# Approximate values from a learned model for known or invented materials (not simulated directly)

[ML-r2SCAN with hybrid band edges] Al0.9Sm0.1O1.5/4H-SiC insulator-semiconductor interface (remark: a learned potential made the glass; this method failed a lab check; 4f levels left out): electron barrier height = 0.98 eV
[ML-r²SCAN] LaTaO4 (C2/c): electronic dielectric permittivity ε_el (r2SCAN meta-GGA) = 4.33
[ML-HSE06] ZnGeAs2 (No. 122), As_Zn (remark: further charges may be stable): (+1/0) defect level above the top of the valence band = 0.92 eV
[ML-HSE06 with spin–orbit coupling] In0.5Ga0.5As0.625P0.375/Cd0.125Mg0.875S0.9375Se0.0625 heterostructure, (001) orientation, at the in-plane lattice constant of InP (remark: this method failed a lab check): band offset VBM(In0.5Ga0.5As0.625P0.375) − VBM(Cd0.125Mg0.875S0.9375Se0.0625) = 1.91 eV
[ML-r2SCAN with HSE06 band edges] ReB2 on InAs(001) (remark: this method failed a lab check): φ_Bn = -0.46 eV
[ML-r2SCAN with HSE06's shift] amorphous Si86Ta9Nb5 oxide (remark: a learned potential made the glass; this method failed a lab check): predicted Tauc band gap = 5.36 eV
[ML-r²SCAN] W(Re) alloy at 750 K: Gibbs energy of GB segregation = -0.54 eV
[ML-HSE06] Nb2OsNa3O9 (No. 123): predicted energy band gap = 1.11 eV
[ML-r²SCAN] Ir8NbTaC8 (No. 42): shear modulus G = 175 GPa
[ML-r²SCAN] Cu2Ga9AlSrO19 (No. 1), 300 K: lattice thermal conductivity κ_l in the absence of isotopic disorder = 3.8 W m-1 K-1
[ML-r2SCAN with HSE06 band edges] HfK2S6O21 (No. 147), V_O (remark: further charges may be stable): (+1/0) defect level above the top of the valence band = 1.34 eV
[ML-r2SCAN+rVV10] cubic scandium trialuminide (110)/rhombohedral Y6WO12(01-12) interface, fit 2 (remark: this method failed a lab check): ideal work of separation = 1.68 J m-2
[ML-HSE06 with spin–orbit coupling] In0.125Ga0.875As/GaAs0.3125Sb0.6875 heterostructure, (001) orientation, at the in-plane lattice constant of InP (remark: this method failed a lab check): band offset CBM(GaAs0.3125Sb0.6875) − CBM(In0.125Ga0.875As) = 0.46 eV
[ML-r2SCAN+rVV10 with HSE06 band edges] AlMg3Sb3 (No. 62), Al_Sb (remark: further charges may be stable): (0/−1) defect level above the top of the valence band = 0.14 eV
[ML-r²SCAN] Ni6Ge2Sb (No. 189): shear modulus G = 49 GPa
[ML-HSE06] Cd3Tl2Te4 (No. 8), V_Te (remark: further charges may be stable): (0/−1) defect level above the top of the valence band = 1.28 eV
[ML-r²SCAN] Ba3TeS2 (No. 164): high-frequency dielectric constant = 4.79
[ML-r2SCAN+rVV10] AgMg(110) on La2SiO5(100) (X1 oxyorthosilicate structure) (remark: this method failed a lab check): ideal work of separation = 0.99 J m-2
[an ML model of a dielectric-dependent hybrid with spin–orbit coupling] K0.5Ag0.5SbO3/Ca0.5Pb0.5SnO3 on Sr0.5Pb0.5HfO3(001) (remark: this method failed a lab check): band offset VBM(K0.5Ag0.5SbO3) − VBM(Ca0.5Pb0.5SnO3) = -0.14 eV
[ML-r²SCAN] AlAuRh2 (No. 156): shear modulus G = 60 GPa
[ML-r2SCAN+rVV10] Cd3Mg2Rb5K5Se10 (No. 2): hole effective mass = 5.1 m₀
[ML-HSE06] CaBa2As4 (No. 43), S_As (remark: further charges may be stable): (+1/0) defect level above the top of the valence band = 0.55 eV
[ML-r²SCAN] CoLi2F8 (No. 14): hole effective mass = 11.5 m₀
[ML-r2SCAN+U, with HSE06's ε∞] Ta2NiO6 (No. 146): static dielectric constant κ = 36.8